Estimates, from a fitted model

For each compound: ML-estimated Debye temperature θ_D [K]; ML-estimated thermal conductivity [W m⁻¹ K⁻¹]; ML-estimated hardness [GPa]; ML-estimated enthalpy of formation [eV/atom]
Sr3Sb2O, 230, 1.2, 2.9, -1.69
LaNd2Cu2Se2O4, 310, 2.2, 4.5, -2.59
BaP3Ir, 310, 6.1, 7.4, -0.96
CuNi2S2, 320, 11, 2.1, -0.40
TbGe3Co2, 380, 13, 6.7, -0.55
LuNiIn, 240, 16, 4.5, -0.53
LaRh5, 320, 23, 3.1, -0.26
Tl0.85Rb0.15Ni2Se2, 170, 7.9, 2.0, -0.35
LuZrCu4, 280, 24, 4.2, -0.25
CaGaGeHO5, 500, 3.2, 7.5, -2.29
InCo2P9, 560, 9, 12, -0.35
ClCo, 220, 3.9, 1.3, -0.71
RbCaN, 250, 2.5, 2.7, -0.48
TiNbZrN3, 670, 26, 18, -1.65
K6Ba2Mn2Se7, 180, 1.2, 0.9, -1.51
EuPd4Al8, 380, 24, 9, -0.73
Sr2CuH6, 410, 20, 3.5, -0.37
Bi2Ru (space group Pnnm), 210, 3.4, 2.4, 0.08
Ba5Ga4Bi5, 150, 1.0, 1.7, -0.76
La3Co4Ge4 (space group Immm), 320, 5.1, 6.2, -0.62
Mn2B6Ir5 (space group R-3m), 350, 17, 14, -0.32
Cu8.996Rh0.34Co0.7Sn2.964, 300, 41, 5.4, -0.07
CdCaH8Cl4O4, 270, 1.1, 0.8, -1.37
FeSb2Pt2, 210, 9, 4.8, -0.37